- KMo14Sb4 in P4/mmm, No. 123, neutral K vacancy (V_K), K-rich limit: ML-r2SCAN formation energy 0.96 eV
- InBi6PO13 in P-1, No. 2, neutral O vacancy (V_O), O-rich limit: ML-r2SCAN formation energy 3.18 eV